Sr2Sn4Sb3Ru3 (P63/m) by ML-r²SCAN → luminous transmittance T_lum for a 10 nm thin film 23.5 %